Estimated by a model fitted to DFT

formula, method, remark, result
rhenium(0001) deposited on lithium telluride (110), ML-estimated r²SCAN+rVV10, this method failed a lab check: work of separation, separation work 1.25 J m⁻²
cadmium(10-10) deposited on silicon(110), ML-estimated r²SCAN+rVV10, this method failed a lab check: work of separation, separation work 1.6 J m⁻²
PtCoO2(01-12) deposited on Co2MnSi(111), ML-estimated r²SCAN+rVV10, -, separation work 3.13 J m⁻²
vanadium dihydride (110) deposited on lithium(110), ML-estimated r²SCAN+rVV10, -, separation work 1.66 J m⁻²
tin dioxide (110) with a lithium(110) overlayer, ML-estimated r²SCAN+rVV10, this method failed a lab check: a work of adhesion's change between two substrates, ideal work of separation (W_sep) 2.66 J m⁻²
PtAl(110) deposited on Hf5Si3(10-10), ML-estimated r²SCAN+rVV10, -, separation work 4.23 J m⁻²
Sn-terminated calcium stannate (010) with a ruthenium(0001) overlayer, ML-estimated r²SCAN+rVV10, this method failed a lab check: a work of adhesion's change between two substrates, ideal work of separation (W_sep) 2.34 J m⁻²
vanadium nitride (001) with a cadmium(0001) overlayer, ML-estimated r²SCAN+rVV10, "this method has passed no lab check, and failed one on pairs that react", ideal work of separation (W_sep) 0.91 J m⁻²